Approximate values: calculated results with some random noise added.

When interstitial Cl at the Si0.5Ge0.5/Si(110) interface (at a coverage of 1.19 × 10¹⁴ atoms cm⁻²) (remark: the alloy is an ordered stand-in) is treated with approximate hybrid DFT (HSE06), the segregation energy E_seg from the Si0.5Ge0.5 interior is about 0.02 eV.
Modelling nitrogen-vacancy-assisted migration of nitrogen-site oxygen in wurtzite GaN (#186, q=+2) (remark: The guest and the vacancy have formal charges of one sign, so they may repel, and be kept together only by the definition) with approximate hybrid DFT (HSE06), one finds that the energy at the top of the highest solute-atom jump is about 3.69 eV.
The approximate r2SCAN+rVV10 with HSE06 band edges number for the VBO (film relative to the substrate) of cubic BaSe (100)/orthorhombic antiperovskite Ba3GeO (010) is -2.58 eV.
Note that the approximate PBE0 transition level ε(+4/+3) measured from the VBM for an aluminum dopant on a boron site adjacent to boron on the nitrogen site (Al_B–B_N) in hexagonal BN (remark: Al_B–B_N(+4) may not be converged; Al_B–B_N(+3) may not be converged) is 0.7 eV.
For an oxygen vacancy defect (Vac_O) in α-quartz SiO2 (#154), we find the approximate hybrid DFT (HSE06) metastable transition level ε(+2/+1) measured down from the CBM to be about 4.65 eV.
The transition level ε(+1/0) measured from the VBM for an aluminum dopant on a magnesium site adjacent to a nitrogen dopant on an oxygen site (Al_Mg–N_O) in MgO (#225), according to approximate hybrid DFT (HSE06), is 1.7 eV.
The pairing energy (p-type limit, EF = Ev, energy released on pairing) for a carbon dopant on a silicon site adjacent to an interstitial oxygen atom (C_Si–O_i) in zinc-blende Si0.5Ge0.5 (#216, compositionally ordered alloy) (remark: C_Si–O_i(0) can rearrange into a lower defect; C_Si(0) can rearrange into a lower defect), according to approximate hybrid DFT (HSE06), is 0.72 eV.
For reference, the approximate DFT (r2SCAN) impurity energy difference (In0.5Al0.5P bulk minus In0.5Ga0.5P bulk) for substitutional Zn on the Al, Ga or In site at the In0.5Al0.5P/In0.5Ga0.5P(001) heterointerface (at a coverage of 1.55 × 10¹⁴ atoms cm⁻²) is about 0.02 eV.
For a titanium dopant on a zirconium site adjacent to an yttrium dopant on a zirconium site (Ti_Zr–Y_Zr) in monoclinic ZrO2, we find the approximate hybrid DFT (HSE06) pairing energy ((Ti_Zr-Y_Zr) (q = -1) formed from Ti_Zr (q = 0) + Y_Zr (q = -1), energy released on pairing) to be about 0.44 eV.
For a magnesium dopant on a zirconium site adjacent to an yttrium dopant on a zirconium site (Mg_Zr–Y_Zr) in m-ZrO2 (remark: the host may rearrange around Mg_Zr–Y_Zr(+2); the host may rearrange around Mg_Zr–Y_Zr(+1)), we find the approximate PBE0 transition level ε(+2/+1) measured from the VBM to be 0.7 eV.
For the change in band offsets (germanium relative to silicon) of C in place of Ge or Si at the interface of Ge on Si(110) (0.8×10¹⁴ per cm²), approximate DFT (r2SCAN) yields 0.0 eV.
Method: approximate DFT (r2SCAN); property: ideal work of separation with unrelaxed surfaces; structure: crystalline PdRe on amorphous ZrO2 with 2 O/nm² between them (remark: a learned potential made the glass); value: about 2.8 J/m2.
Checked the approximate hybrid DFT (HSE06) pairing energy (neutral defects, energy released on pairing) for an arsenic dopant on a silicon site adjacent to a sulfur dopant on an oxygen site (As_Si–S_O) in α-quartz SiO2 and got 1.18 eV.
Checked the approximate DFT (r2SCAN) energy at the top of the highest solute-atom jump for arsenic-vacancy-assisted migration of arsenic-site phosphorus in zinc-blende GaAs (#216, q=+1) and got 2.72 eV.
The table lists the approximate hybrid DFT (HSE06) pairing energy (EF = Ev + Eg/2, energy released on pairing) for O on N's site next to Si on Al's site in wurtzite AlN (P63mc) as about -1.20 eV.
